fcc copper, dilute limit of Zn doping; ML-r2SCAN meta-GGA; heat of solution from its element -0.26 eV
MgGa2Se4 (I-42m); ML-HSE06 hybrid DFT; estimated band gap 2.17 eV
Be2K2Rb4O5 (#12), at 300 K; ML-r2SCAN meta-GGA; isotopically pure lattice thermal conductivity 1.06 W/(m K)
AlBa4 (#10), (001) face; ML-r²SCAN+rVV10; surface energy 0.35 J/m²